Within ML-r2SCAN, crystalline WNb on amorphous ZrO2 with 7 O/nm² between them (remark: a learned potential made the glass) is found to have a unrelaxed work of separation of 3.03 J/m². amorphous ZrO<sub>2</sub> with a BiSr overlayer was studied in ML-r2SCAN (remark: a learned potential made the glass), where its unrelaxed work of separation equals 1.85 J/m². Within ML-r2SCAN, Ca3Cr on amorphous HfO2 (remark: a learned potential made the glass) is found to have a unrelaxed work of separation of 3.00 J/m². Within ML-r2SCAN, amorphous ZrO<sub>2</sub> with a crystalline Cr<sub>3</sub>Be overlayer (remark: a learned potential made the glass) is found to have a unrelaxed work of separation of 3.36 J/m². Within ML-r2SCAN, CaY on amorphous Al2O3 (remark: a learned potential made the glass) is found to have a unrelaxed work of separation of 3.30 J/m². IrGa on amorphous Al2O3 was studied in ML-r2SCAN (remark: a learned potential made the glass), where its unrelaxed work of separation equals 1.04 J/m². Within ML-r2SCAN, amorphous HfO<sub>2</sub> with a ZnRu overlayer (remark: a learned potential made the glass) is found to have a unrelaxed work of separation of 1.14 J/m². amorphous Al<sub>2</sub>O<sub>3</sub> with a crystalline MoTa overlayer was studied in ML-r2SCAN (remark: a learned potential made the glass), where its unrelaxed work of separation equals 2.73 J/m².